Estimates, from a fitted model

Columns: ML-estimated ion-clamped dielectric constant; ML-estimated band gap [eV]; ML-estimated bulk modulus [GPa]; ML-estimated melting point [K]; ML-estimated formation enthalpy [eV/atom]
CsEu(TeO4)2: 3.59 2.9 66 1323 -1.89
K3PW3O13: 3.39 3.4 58 1107 -2.39
Al0.76In0.24N: 4.57 4.0 182 2289 -1.23
CaLaScO4: 4.15 5.6 130 2300 -3.72
Mn0.87Fe0.13O: 4.76 3.3 142 1829 -1.94
Ir0.1675I0.5025S2: 6.1 1.6 13.5 567 -0.06
trigonal MgO8Ru2 (P-3m1, No. 164): 4.89 1.2 17.1 703 -1.12
Br5Cs3Hg2: 3.19 3.1 12.7 627 -1.44